Approximate values from a learned model.

Co₃Fe₁₂N₂Ti₆V₅Y₆ (#12) by ML-r²SCAN => formation energy -0.28 eV per atom
TiRe on InGaP2(001) by ML-r2SCAN with HSE06 band edges (remark: this method failed a lab check) => Schottky barrier height for electrons 0.71 eV
RhS₂₄Sc₇Sm₈(021) (#2) by ML-r²SCAN (remark: 4f levels left out) => VBM depth below vacuum 5.82 eV
O₆Pd₂Zr(101̄2) (#162), from the bulk band edges by ML-HSE => VBM depth below vacuum 8.01 eV
Al₂Br₈Co (#12) by ML-r2SCAN+U+rVV10 and PBEsol+U => εs 5.34
β-barium fluorozirconate, potassium substitutional on barium by ML-HSE (remark: further charges may be stable) => acceptor level (0/-1) above Ev 1.25 eV
RuAl(110)/trigonal boria-structured B₂O₃(011̄1) stack by ML-r2SCAN+rVV10 with HSE06 band edges => Schottky barrier height for electrons 3.31 eV
Ag₂MgS₃SeSn (#36) by ML-r2SCAN+rVV10 => predicted bandgap 0.90 eV
HfO₇Si₂Sr (#5) by ML-r²SCAN => effective hole mass 2.97 mₑ
amorphous Al₀.₇₇Zr₀.₁₂Sc₀.₁₁O₀.₁₈N₀.₉₂ by ML-r²SCAN (remark: a learned potential made the glass) => low-frequency dielectric constant 13.7
Cu₂HgO₄Sn₂(101) (#10) by ML-r²SCAN => surface energy per unit area 0.39 J/m^2
AlSe (P-6m2), N on Se's site by ML-r2SCAN+rVV10 with HSE06 band edges (remark: further charges may be stable) => acceptor level (0/-1) above Ev 0.45 eV
Sr4PbO6 (R-3c) by ML-r²SCAN => effective mass of electrons 0.49 mₑ
Bi₃GaTe₆ (#157) by ML-HSE => clamped-ion dielectric permittivity ε(∞) 18.4
indium orthophosphate (#156) by ML-r2SCAN+rVV10 => bulk modulus B0 83 GPa
amorphous Ge28As23Se34Te15 by ML-r2SCAN+D3 (remark: a learned potential made the glass) => ΔE_form -0.03 eV per atom